Approximate values from a learned model:

Task: estimate the ML-hybrid DFT (HSE06) result for Cl_S in TbKS2 [R-3m, no. 166] (remark: further charges may be stable; 4f levels left out).
Answer: transition level above valence band (+1/0) 3.15 eV

Q: What does ML-DFT (r2SCAN) give for PbPd(BO3)2 [R-3]?
A: The estimated band gap is 1.48 eV.

Q: What does ML-DFT (r2SCAN) give for Sr3BO3P [P63/mmc, no. 194]?
A: The mean lattice thermal conductivity with one isotope of each element at 300 K by the Boltzmann equation in r2SCAN is 3.09 W/(m K).

Q: What does ML-DFT (r2SCAN) give for melt-quenched amorphous Si25.2Sc5.6La4.2O65 (remark: a learned potential made the glass)?
A: The formation energy is -3.12 eV/atom.